According to ML-DFT (r2SCAN), C3H5NS2 [P-1] has a static dielectric constant ε$_0$ of 4.7.
According to ML-r2SCAN+U, YP$_5$O$_{14}$ (yttrium ultraphosphate) [P1] has a static dielectric constant ε$_0$ of 5.9.
According to ML-r2SCAN+U and HSE06, MgW4O12 [P1] has a static dielectric constant ε$_0$ of 45.
According to ML-r2SCAN and HSE06, Cd$_4$OF$_6$ [P3$_2$12] has a static dielectric constant ε$_0$ of 9.
According to ML-r2SCAN+U+rVV10 and HSE06, FeAl2Cl8 [C2/m] has a static dielectric constant ε$_0$ of 4.3.
According to ML-DFT (r2SCAN), Ge$_3$N$_4$ (trigermanium tetranitride) [P6$_3$/m] has a static dielectric constant ε$_0$ of 10.
According to ML-r2SCAN and r2SCAN+rVV10, MgHg$_3$TeS$_3$ [I4$_1$/acd] has a static dielectric constant ε$_0$ of 17.
According to ML-DFT (LDA), SrLaGaTiO$_6$ [C2/c] has a static dielectric constant ε$_0$ of 44.
At the ML-DFT (r2SCAN) level, CsLaIn$_2$SiO$_7$ [R3m] shows a static dielectric constant ε$_0$ of 13.
According to ML-DFT (r2SCAN), ScGe$_3$S$_6$ [R3] has a static dielectric constant ε$_0$ of 16.
At the ML-DFT (r2SCAN) level, Ra$_2$PtPuO$_6$ [Fm$\bar{3}$m] shows a static dielectric constant ε$_0$ of 22.
At the ML-r2SCAN+U and HSE06 level, Lu$_3$U$_2$O$_{10}$ [C2/m] shows a static dielectric constant ε$_0$ of 23.